The numbers that follow are not calculations or measurements: all are machine-learned estimates of what the specified method would give. Some random noise has been added.

System: the Ag(111)/Pd2Si(10-11) (Fe2P structure) interface with 3.5 atoms of S per square nanometre (remark: not checked against measurements); functional: ML-estimated r2SCAN; interfacial work of separation (both surfaces relaxed, impurity retained by the one that binds it more strongly): about 1.3 J/m2.
The ML-estimated r2SCAN+rVV10 film-substrate work of separation (including relaxation, with the impurity remaining on the surface where it is more stable) for Mo(110)/Nb2O5(111) (B-type pentoxide structure) with C at a coverage of 0.86 ML between film and substrate (remark: this method failed a lab check: a work of adhesion's change between two substrates) is 0.6 J/m2.
Within the ML-estimated r2SCAN+rVV10 approximation, the relaxed separation work for an overlayer of Pb(001) on NiSi(111) (MnP structure) with B at an areal density of 14.1 nm^-2 at the buried interface (remark: this method has passed no lab check, and failed one on pairs that react) takes the value 0.80 J/m².
For reference, the ML-estimated r2SCAN+rVV10 relaxed work of adhesion for a film of Al3Sc(111) on TiSi2(111) (C49 structure) with 0.19 ML of C at the interface (remark: this method has passed no lab check, and failed one on pairs that react) is about 2.37 J/m².
At the ML-estimated r2SCAN+rVV10 level, the impurity-modified work of separation for Ga(010) deposited over 13.6 atoms/nm² of S on FeSi-type CoSi(001) (remark: this method has passed no lab check, and failed one on pairs that react) is 1.7 J/m2.
Our ML-estimated r2SCAN+rVV10 estimate of the film-substrate work of separation (including relaxation, with the impurity remaining on the surface where it is more stable) for an overlayer of In(101) on TiSi-ended Mn5Si3-type Ti5Si3(10-11) with 13.9 N atoms per square nanometre at the buried interface (remark: this method has passed no lab check, and failed one on pairs that react) is 1.0 J/m2.
Q: What is the ML-estimated r2SCAN+rVV10 work of separation for the Au(111)-on-TaSi2(11-21) (C40 structure) interface carrying N at a dose of 6.1e14 cm^-2 (remark: this method has passed no lab check, and failed one on pairs that react)? A: 1.72 J/m2.
With exchange and correlation described by ML-estimated r2SCAN, the relaxed interfacial work of separation for the Ag(111)/paratellurite-type TeO2(101) stack with P at 0.50 monolayer coverage between the layers (remark: not checked against measurements) is about 0.1 J/m2.
